Q: What does ML-r2SCAN+rVV10 with HSE06 band edges give for ScPO₄(100) with a Rh(001) overlayer?
A: The Φ_Bn is 2.53 eV.

Task: estimate the ML-HSE06 + SOC result for Mg0.375Zn0.625O/Mg0.3125Zn0.6875O on ZnO(10−10) (remark: this method failed a lab check).
Answer: conduction band step from the first layer to the second layer -0.08 eV

Task: estimate the ML-r²SCAN result for Dy1 Gd2 Lu1 O10 Si2 in C2.
Answer: ΔE_f -3.61 eV atom⁻¹

Task: estimate the ML-r²SCAN result for Gd1 La1 O6 Te1 in P-31c.
Answer: hole mass 4.7 m0

Task: estimate the ML model of a dielectric-dependent hybrid + SOC result for the PbHf₀.₇₅Ti₀.₂₅O₃/BaZrO₃ heterojunction on SrTiO₃(001) (remark: this method failed a lab check).
Answer: conduction band step from the first layer to the second layer 0.88 eV

Task: estimate the ML-r2SCAN+rVV10 result for amorphous tin aluminum tungsten oxide (Sn₀.₄₉Al₀.₂₉W₀.₂₂O₂.₀₇₅) (remark: a learned potential made the glass).
Answer: modulus of elasticity 107 GPa

Q: What does ML-r2SCAN+rVV10 give for a neutral S vacancy in Sr3Zn2As2S2 in R-3m (S-rich)?
A: The energy of formation is 5.42 eV.

Task: estimate the ML-r2SCAN+rVV10 result for amorphous Te-As-Ge (21 at.% As and 16 at.% Ge, balance Te) (remark: a learned potential made the glass).
Answer: formation energy per atom (E_form) 0.09 eV atom⁻¹

Q: What does ML-r2SCAN with HSE06 band edges give for a Ni-on-Mg antisite (Ni_Mg) in Mg1 Ni1 O6 Pt2 in Cmmm (remark: further charges may be stable)?
A: The (0/−) CTL above the VBM is 2.29 eV.

Task: estimate the ML-r2SCAN+rVV10 result for the monoclinic ScAl₃N₄(010) [wurtzite (11-20)]/TiSi₂(010) (Fddd) interface (remark: this method failed a lab check).
Answer: work of separation (WoS) 2.08 J/m2

Task: estimate the ML-r2SCAN+rVV10 result for Si16H12FNO2S in P-1.
Answer: ΔE_f -0.39 eV atom⁻¹

Q: What does ML-r²SCAN give for H1 Na10 O16 Y7 in P-1?
A: The hole mass is 7.2 m0.

Q: What does ML-r²SCAN give for Cs1 S4 Sc5 V1 in C2/m?
A: The room-temperature resistivity is 99 micro-ohm cm.

Task: estimate the ML-HSE06 + SOC result for the InSb/In₀.₃₇₅Ga₀.₆₂₅P heterojunction on InAs(110) (remark: this method failed a lab check).
Answer: conduction band step from the first layer to the second layer -0.41 eV

Task: estimate the ML-r²SCAN result for Ga1 In4 N2 S1 in P-6m2.
Answer: ΔE_f -0.14 eV atom⁻¹

Q: What does an ML model of a dielectric-dependent hybrid + SOC give for Ba0.5Sr0.5ZrO3/NaSbO3 on PbSnO3(001) (remark: this method failed a lab check)?
A: The valence band step from the second layer to the first layer is 0.00 eV.